Estimated by a model fitted to DFT

Compound; Space group; Case; Theory; Remark; Result
bixbyite In2O3; Ia-3; defect pair of interstitial Co and a Ge-for-In substitution; estimated HSE06 hybrid DFT; -; pair binding energy (energy cost of separating the pair) for Fermi level at the host's own trapped hole's level -1.05 eV
4H-SiC; -; defect pair of interstitial F and a N-for-Si substitution; ML-HSE06 hybrid DFT; -; pair binding energy (energy cost of separating the pair) for neutral defects 3.54 eV
zinc blende SiGe; F-43m; defect pair of interstitial N and a Be-for-Ge substitution, an ordered alloy; estimated HSE06 hybrid DFT; -; pair binding energy (energy cost of separating the pair) for Fermi energy at the valence band edge 1.47 eV
monoclinic ZrO2; P21/c; defect pair of a K-for-Zr substitution and a Fe-for-Zr substitution; estimated HSE06 hybrid DFT; shallow levels aren't counted; (0/-1) CTL above the VBM 1.12 eV
monoclinic InGaZnO4; P2/m; defect pair of a Fe-for-In substitution and a Cd-for-Zn substitution, an ordered alloy; ML-HSE06 hybrid DFT; -; pair binding energy (energy cost of separating the pair) for neutral defects 0.05 eV
HfO2; Pca21; S on O's site next to interstitial H; estimated HSE06 hybrid DFT; shallow levels aren't counted; (+1/-1) CTL above the VBM 4 eV
AlN; -; Sb interstitial migration, 5+ charge state; ML-HSE06 hybrid DFT; -; migration barrier 3.28 eV
GaSb; -; La–vacancy pair moving on the Ga sublattice, 3+ charge state; ML-r2SCAN meta-GGA; -; migration barrier 2.11 eV
wurtzite BeO; -; C–vacancy pair moving on the O sublattice, neutral charge state; ML-r2SCAN meta-GGA; -; migration barrier 3.24 eV
hafnon (HfSiO4); -; defect pair of a Sn-for-Hf substitution and a Lu-for-Hf substitution; ML-predicted HSE06 hybrid DFT; shallow levels aren't counted; (-1/-3) CTL above the VBM 5.51 eV
2H-WSe2; -; defect pair of a Zr-for-W substitution and a P-for-Se substitution; ML-predicted HSE06 hybrid DFT; -; pair binding energy (energy cost of separating the pair) for P_Se[0] + Zr_W[0] -> (P_Se–Zr_W)[0] 0.28 eV
Al2O3; C2/m; Mn migration by the interstitial mechanism, θ-phase, charge +4; ML-HSE06 hybrid DFT; -; migration barrier 1.71 eV
monoclinic HfZrO4; Pc; defect pair of a Li-for-Hf substitution and a Br-for-O substitution, an ordered alloy; surrogate HSE06 hybrid DFT; -; pair binding energy (energy cost of separating the pair) for Fermi level at the host's own trapped hole's level 1.6 eV
GaN; -; defect pair of a Te-for-N substitution and a Mn-for-Ga substitution; ML-HSE06 hybrid DFT; shallow levels aren't counted; (+1/0) CTL above the VBM 1.56 eV
La2O3; P-3m1; Mg migration by the interstitial mechanism, hexagonal, charge 0; estimated HSE06 hybrid DFT; -; migration barrier 0.82 eV
CuAu-I ordered InGaAs2; P-4m2; Be on Ga's site next to interstitial N, an ordered alloy; ML-HSE06 hybrid DFT; -; pair binding energy (energy cost of separating the pair) for Be_Ga[-1] + N_i[+1] -> (Be_Ga–N_i)[0] 0.93 eV
GaAs; -; defect pair of interstitial H and interstitial Cr; surrogate HSE06 hybrid DFT; -; pair binding energy (energy cost of separating the pair) for neutral defects 1.73 eV
InP; -; defect pair of a Ti-for-In substitution and an O-for-P substitution; ML-predicted HSE06 hybrid DFT; -; pair binding energy (energy cost of separating the pair) for O_P[+1] + Ti_In[+1] -> (O_P–Ti_In)[+2] -0.05 eV
low quartz (SiO2); -; defect pair of interstitial H and a Li-for-Si substitution; ML-estimated HSE06 hybrid DFT; shallow levels aren't counted; (0/-1) CTL below the CBM 5.2 eV
β-Ga2O3; C2/m; defect pair of a Sc-for-Ga substitution and an Al-for-Ga substitution; surrogate HSE06 hybrid DFT; -; pair binding energy (energy cost of separating the pair) for neutral defects 0.02 eV
wurtzite ZnO; P63mc; Hf on Zn's site next to Mg on Zn's site; ML-predicted HSE06 hybrid DFT; -; pair binding energy (energy cost of separating the pair) for Hf_Zn[+2] + Mg_Zn[0] -> (Hf_Zn–Mg_Zn)[+2] 0.02 eV
rutile SnO2; -; Ba–vacancy pair moving on the Sn sublattice, 6- charge state; ML-HSE06 hybrid DFT; -; migration barrier 2.87 eV
zircon (ZrSiO4); -; defect pair of a S-for-O substitution and an Al-for-Si substitution; surrogate HSE06 hybrid DFT; -; pair binding energy (energy cost of separating the pair) for Al_Si[+1] + S_O[+4] -> (Al_Si–S_O)[+5] 3.1 eV
alpha-SnO; P4/nmm; defect pair of a Hf-for-Sn substitution and a Be-for-Sn substitution; ML-estimated HSE06 hybrid DFT; shallow levels aren't counted; (-1/-2) CTL above the VBM 0.59 eV